Values estimated by a neural network for real and hypothetical materials.

ML-r2SCAN, quasi-harmonic to first order run on UNa9BrCl2O6 (P21/c, no. 14) finished: mean linear thermal expansion at 300 K by r2SCAN = 26.9 10⁻⁶/K
ML-r2SCAN with HSE06 band edges run on VCa3N3 (Cmcm, no. 63), P_N, at the defect's most favorable μ limit (remark: further charges may be stable) finished: formation energy with Fermi level in mid gap = 1.78 eV
ML-r2SCAN+D3 run on amorphous As33Te16Se51 (remark: a learned potential made the glass) finished: estimated gap without tail states = 1.45 eV
an ML model of a dielectric-dependent hybrid + spin-orbit coupling run on SrSn0.25Zr0.75O3/Ba0.5Ca0.5Zr0.25Hf0.75O3, strained to LaSc0.5In0.5O3 (001) (remark: this method failed a lab check) finished: electron barrier from the first layer into the second = -0.35 eV
ML-r2SCAN with HSE06 band edges run on Rh2Sc5Sr9KO16 (P21/c, no. 14), Sc_Sr, at the defect's most favorable μ limit (remark: further charges may be stable) finished: formation energy with Fermi level in mid gap = 1.79 eV
ML-r2SCAN+rVV10 with HSE06 band edges run on TaTe4(100) [P4/mcc] on NaH(100) [Fm-3m] (remark: this method failed a lab check) finished: electron barrier = 4.23 eV
ML-DFT (r2SCAN) run on Ni3Pd (221) surface (Pm-3m, no. 221) finished: surface energy = 2.04 J/m²
ML-r2SCAN+rVV10 run on glassy 40.1La2O3·54HfO2·5.8Nb2O5 (remark: a learned potential made the glass) finished: density = 7.20 g/cm³